Values estimated by a neural network for real and hypothetical materials (not calculations):

Calculations on the interface of GaAsSb (Sb fraction 0.6875) with Zn0.4375Cd0.1875Mg0.375Se0.5625Te0.4375 on a (001) InP substrate with ML-HSE06 + spin-orbit coupling (remark: this method failed a lab check) yield a conduction-band offset (Zn0.4375Cd0.1875Mg0.375Se0.5625Te0.4375 minus GaAs0.3125Sb0.6875) of 0.2 eV. With ML-HSE06 + spin-orbit coupling, we obtain for Zn0.25Cd0.75Se/Zn0.5Mg0.5Se0.5Te0.5 on InP(110) (remark: this method failed a lab check) a conduction-band offset (Zn0.5Mg0.5Se0.5Te0.5 minus Zn0.25Cd0.75Se) of 1.1 eV. Calculations on the interface of Al0.125Ga0.875As0.8125P0.1875 with Hg0.125Zn0.875S0.875Se0.125 on a (001) GaSb substrate with ML-HSE06 + spin-orbit coupling (remark: this method failed a lab check) yield a conduction-band offset (Hg0.125Zn0.875S0.875Se0.125 minus Al0.125Ga0.875As0.8125P0.1875) of 0.0 eV. With ML-HSE06 + spin-orbit coupling, we obtain for In0.75Ga0.25P/In0.4375Ga0.5625As on InP(001) (remark: this method failed a lab check) a conduction-band offset (In0.4375Ga0.5625As minus In0.75Ga0.25P) of -0.4 eV.